Approximate values from a learned model (not simulated directly).

SrLaPd4 [F-43m, cubic] was studied in ML-DFT-r2SCAN, where its heat of formation equals -0.73 eV per atom.
NaLuZnSe3 [Cmcm, orthorhombic] was studied in ML-DFT-r2SCAN, where its heat of formation equals -1.51 eV per atom.